1. CaScSbCl2 (space group P3m1): ML-HSEsol static dielectric constant 15.0
2. CdSe (space group P63mc): ML-r²SCAN and r²SCAN+rVV10 static dielectric constant 9.7
3. tetragonal Ba1 O6 Rb1 W1 Y1 (space group P4/nmm, tetragonal): ML-r²SCANh static dielectric constant 29.0
4. triclinic Dy1 In24 S48 Sc7 (space group P-1, triclinic): ML-r²SCAN and r²SCAN+rVV10 static dielectric constant 19.0
5. monoclinic Cu2 F9 Ni1 (space group C2, monoclinic): ML-r²SCAN+U and PBEsol+U static dielectric constant 10.5
6. trigonal Ca1 Nb1 O4 Rb1 (space group P31c, trigonal): ML-r2SCAN static dielectric constant 7.3
7. orthorhombic C1 F2 Li1 O3 Y1 (space group Pnma, orthorhombic): ML-r2SCAN static dielectric constant 8.2
8. monoclinic FeTi2O4·2H2O (space group C2/c, monoclinic): ML-r²SCAN+U+rVV10 and HSE06 static dielectric constant 14.2
9. triclinic Bi1 Hg1 La3 Mg5 S12 (space group P-1, triclinic): ML-r²SCAN and r²SCAN+rVV10 static dielectric constant 24.9
10. orthorhombic Cd1 O3 Tc1 (space group Pnma, orthorhombic): ML-r²SCAN and HSE06 static dielectric constant 28.3
11. rhombohedral Ba3 Lu4 O9 (space group R3, rhombohedral): ML-r2SCAN static dielectric constant 28.2
12. triclinic La2 Mn1 O6 V1 (space group P-1, triclinic): ML-r²SCAN+U and HSE06 static dielectric constant 32.3
13. orthorhombic Ag2 Hg1 I2 O1 (space group Cmc21, orthorhombic): ML-r²SCAN and r²SCAN+rVV10 static dielectric constant 9.8
14. trigonal Cs1 F6 In1 Mg1 (space group P-31c, trigonal): ML-r2SCAN static dielectric constant 5.50
15. orthorhombic Ce(SC4)2·4H2O (space group Fddd, orthorhombic): ML-r²SCAN and r²SCAN+rVV10 static dielectric constant 7.2
16. triclinic Ge1 Mn1 Mo1 O5 (space group P-1, triclinic): ML-r²SCAN+U, with HSE06's ε∞ static dielectric constant 16.9
17. triclinic RbLiSeO3·2H2O (space group P1, triclinic): ML-r2SCAN static dielectric constant 5.90
18. orthorhombic Mg39 O40 Pb1 (space group Fmmm, orthorhombic): ML-r²SCAN and HSE06 static dielectric constant 12.5
19. rhombohedral In1 Na1 O2 (space group R-3m, rhombohedral): ML-r2SCAN static dielectric constant 9.6
20. monoclinic Mo1 O10 Sn2 Sr1 Zr2 (space group P21/m, monoclinic): ML-r²SCAN and HSE06 static dielectric constant 26.0
21. rhombohedral Cl6 Cs2 Li1 Y1 (space group R-3m, rhombohedral): ML-r²SCAN and r²SCAN+rVV10 static dielectric constant 7.7
22. rhombohedral Ba1 O6 Ta1 Ti1 Tl1 (space group R3m, rhombohedral): ML-r²SCANh static dielectric constant 84
23. Na2Mg2BeCdGeO7 (space group P21): ML-r²SCANh static dielectric constant 7.3
24. orthorhombic ordered CdSe0.5S0.5 (space group Pna21, orthorhombic): ML-r²SCANh static dielectric constant 8.9